Surrogate-model predictions

CsCl-type PrHg(110)/cementite-type Cr3C(001)
functional: estimated r2SCAN+rVV10
work of separation W_sep: 3.11 J/m²

tetragonal TiAl3(001)/CsCl-type LiTl(100)
functional: estimated r2SCAN+rVV10
work of separation W_sep: 1.82 J/m²